Estimates for ideal, clean interfaces

formula & theory & remark & result \\
\hline
Fm-3m Al(100) on P63mc CdBr2(0001) & ML-estimated r2SCAN+rVV10 & this method failed a lab check: work of separation & ideal work of separation (W$_{sep}$) 0.2 J m⁻² \\
Pm-3m LuMg (100)/Cmcm Sr$_{3}$Sn$_{2}$O$_{7}$ (100) interface & ML-estimated r2SCAN+rVV10 & this method failed a lab check: work of separation & ideal work of separation (W$_{sep}$) 1.7 J m⁻² \\
I4$_{1}$/amd YSi$_{2}$ (001)/Im-3m Na (110) interface & ML-estimated r2SCAN+rVV10 & - & ideal work of separation (W$_{sep}$) 1.2 J m⁻² \\
Fd-3m ZrMo$_{2}$ (100)/P6$_{3}$mc GaN (10-10) interface & ML-estimated r2SCAN+rVV10 & this method failed a lab check: work of separation & ideal work of separation (W$_{sep}$) 3.2 J m⁻² \\
P4/mmm FePt (001)/Pnma Cr$_{3}$C (011) interface & ML-estimated r2SCAN+rVV10 & - & ideal work of separation (W$_{sep}$) 5.2 J m⁻² \\
Pmmm KAuO2(010) on R-3m LaCuO2(01-12) & ML-estimated r2SCAN+rVV10 & - & ideal work of separation (W$_{sep}$) 0.5 J m⁻² \\
V (110) on top of BeAl$_{2}$O$_{4}$ (101) (olivine type) & ML-estimated r2SCAN+rVV10 & this method failed a lab check: a work of adhesion's change between two substrates & separation work 2.2 J m⁻² \\
Fm-3m Ir$_{2}$P (100)/Pmc2$_{1}$ AlInN$_{2}$ (100) [wurtzite (11-20)] interface & ML-estimated r2SCAN+rVV10 & this method failed a lab check: work of separation & ideal work of separation (W$_{sep}$) 3.1 J m⁻² \\
Pna21 ZnGeN2(010) on P63mc AlN(10-10) & ML-estimated r2SCAN+rVV10 & - & ideal work of separation (W$_{sep}$) 2.3 J m⁻² \\
Cmcm NaAlF$_{4}$ (010)/F-43m ZnTe (110) interface & ML-estimated r2SCAN+rVV10 & - & ideal work of separation (W$_{sep}$) 0.2 J m⁻² \\
P6/mmm La$_{10}$Si$_{8}$O$_{3}$ (10-10)/R-3m PtCoO$_{2}$ (0001) interface & ML-estimated r2SCAN+rVV10 & - & ideal work of separation (W$_{sep}$) 4.9 J m⁻² \\
P6/mmm AlB$_{2}$ (0001)/Pnma SrTa$_{2}$O$_{6}$ (001) interface & ML-estimated r2SCAN+rVV10 & this method failed a lab check: work of separation & ideal work of separation (W$_{sep}$) 1.2 J m⁻² \\
Cm ScAl$_{3}$N$_{4}$ (010) [wurtzite (11-20)]/R-3c InF$_{3}$ (01-12) interface & ML-estimated r2SCAN+rVV10 & - & ideal work of separation (W$_{sep}$) 2.7 J m⁻² \\
P-3m1 Sc2C(0001) on Fm-3m CaTe(100) & ML-estimated r2SCAN+rVV10 & this method failed a lab check: work of separation & ideal work of separation (W$_{sep}$) 1 J m⁻² \\
Fm-3m ScSb (100)/Pnnm CaCl$_{2}$ (100) interface & ML-estimated r2SCAN+rVV10 & this method failed a lab check: work of separation & ideal work of separation (W$_{sep}$) 0.5 J m⁻² \\
P-6m2 WC (10-10)/P6$_{3}$/mmc Al$_{5}$C$_{3}$N (0001) interface & ML-estimated r2SCAN+rVV10 & this method failed a lab check: work of separation & ideal work of separation (W$_{sep}$) 1.5 J m⁻² \\
P6$_{3}$/mmc TiSe (10-10)/R-3m MgAl$_{2}$Se$_{4}$ (0001) interface & ML-estimated r2SCAN+rVV10 & this method failed a lab check: work of separation & ideal work of separation (W$_{sep}$) 0.2 J m⁻² \\
P-42$_{1}$c Pd$_{4}$S (100)/P-4m2 CdZnTe$_{2}$ (100) [zincblende (110)] interface & ML-estimated r2SCAN+rVV10 & this method failed a lab check: work of separation & ideal work of separation (W$_{sep}$) 1.6 J m⁻² \\
Nb (110) on top of TaN-terminated TaN (11−21) (ε-TaN structure) & ML-estimated r2SCAN+rVV10 & this method has passed no lab check, and failed one on pairs that react & separation work 3.9 J m⁻² \\
Fm-3m VN (100)/Fm-3m PbTe (100) interface & ML-estimated r2SCAN+rVV10 & this method failed a lab check: work of separation & ideal work of separation (W$_{sep}$) 0.6 J m⁻² \\
I4/m Nb$_{5}$Se$_{4}$ (100)/P6$_{3}$/mmc InSe (0001) interface & ML-estimated r2SCAN+rVV10 & this method failed a lab check: work of separation & ideal work of separation (W$_{sep}$) 0.2 J m⁻² \\
TiN (001) on top of HfO$_{2}$ (001) (tetragonal zirconia structure) & ML-estimated r2SCAN+rVV10 & this method failed a lab check: a work of adhesion's change between two substrates & separation work 1 J m⁻² \\
Pnma Pt$_{2}$Ge$_{3}$ (100)/Pmmn CuTe (001) interface & ML-estimated r2SCAN+rVV10 & - & ideal work of separation (W$_{sep}$) 1 J m⁻² \\
R-3m CuRhO$_{2}$ (01-12)/P4/nmm PbBrF (001) interface & ML-estimated r2SCAN+rVV10 & - & ideal work of separation (W$_{sep}$) 0.6 J m⁻² \\
P-3m1 Ag$_{2}$F (01-11)/Pnma IrGe (001) interface & ML-estimated r2SCAN+rVV10 & - & ideal work of separation (W$_{sep}$) 1.8 J m⁻² \\
Fm-3m BaF$_{2}$ (111)/R-3 MgPSe$_{3}$ (0001) interface & ML-estimated r2SCAN+rVV10 & - & ideal work of separation (W$_{sep}$) 0.2 J m⁻² \\
C2/m NbTe2(20-1) on P63/mmc Ho(0001) & ML-estimated r2SCAN+rVV10 & - & ideal work of separation (W$_{sep}$) 2.1 J m⁻² \\
Pm-3n Nb$_{3}$Te (111)/P6/mmm Li$_{3}$N (11-20) interface & ML-estimated r2SCAN+rVV10 & this method failed a lab check: work of separation & ideal work of separation (W$_{sep}$) 2.8 J m⁻² \\
Pm-3m MgPd (110)/Fm-3m Al (110) interface & ML-estimated r2SCAN+rVV10 & - & ideal work of separation (W$_{sep}$) 2.3 J m⁻² \\
R-3m HgIn (10-14)/Cmcm TiSi$_{2}$ (010) interface & ML-estimated r2SCAN+rVV10 & - & ideal work of separation (W$_{sep}$) 2 J m⁻² \\
I-42d SiO$_{2}$ (110)/Fdd2 Ag$_{2}$O$_{3}$ (010) interface & ML-estimated r2SCAN+rVV10 & - & ideal work of separation (W$_{sep}$) 2 J m⁻² \\
Pm-3m TmTl (110)/R-3m B$_{6}$P (01-12) interface & ML-estimated r2SCAN+rVV10 & this method failed a lab check: work of separation & ideal work of separation (W$_{sep}$) 2.7 J m⁻² \\